La3Se4/Cd2SeTe (001) was studied in ML-DFT (r2SCAN), where its interface energy equals 0.04 J/m^2.
Ba3NaSi5 (Fdd2) was studied in ML-hybrid DFT (HSE06), where its enthalpy of formation equals -0.36 eV/atom.
Within ML-r²SCAN+rVV10, the MoSi2 (110)–MoSSe monolayer (Se side down) interface is found to have an unrelaxed interfacial cleavage energy of 0.77 J/m^2.
Within ML-r²SCAN+rVV10 with HSE06 band edges, the V (110)–Bi2Se3 monolayer interface (remark: this method failed a lab check) is found to have an Ec − EF at the interface of -0.40 eV.
Within ML-HSE06, on the structure from r²SCAN+U, Ti2CrNbO8 (P31m) is found to have an optical permittivity ε_opt of 5.29.
Within ML-hybrid DFT (HSE06), ZnAgLaAs2 (P3m1) is found to have an estimated energy band gap of 0.80 eV.
Al9Pd2La (I4_1/amd) was studied in ML-DFT (r2SCAN), where its plasma frequency equals 3.50 eV.
Ni3Tl on top of amorphous Al2O3 was studied in ML-DFT (r2SCAN) (remark: a learned potential made the glass; this method failed a lab check), where its effective gate work function φm,eff equals 4.12 eV.